# Neural-network predictions for materials that may not exist

Zn4Si2Te3Mo3O23 in P-1 was studied in ML-HSE06 hybrid DFT, where its static relative permittivity equals 13.8.
strontium molybdenum oxide (SrMo$_{2}$O$_{5}$) in R-3m was studied in ML-r2SCAN meta-GGA, where its ΔE$_{f}$ equals -2.37 eV/atom.
The (110) face of scandium silicide (Sc$_{5}$Si$_{3}$) in I4/mcm was studied in ML-r2SCAN meta-GGA, where its surface formation energy equals 1.53 J m-2.
Within ML-r2SCAN meta-GGA, BiFeO3 in R3c (remark: without LO-TO splitting) is found to have a top zone-centre optical mode of 663 cm-1.